Estimates, from a fitted model

For each compound: ML-estimated shear modulus G [GPa]; ML-estimated Debye temperature [K]
MnGaPd2: 36.0 247
LiSnF3: 15.5 264
Zn0.15Sr0.85SeO4: 27.4 337
BiICr2O8: 43.2 338
CaAgBO3: 30.6 351
Ga0.11Ag1.89Se2.01: 12.2 157
ZnCu2: 40.0 307
Ni4Sb7.91Sn4.09 (Im-3): 40.3 239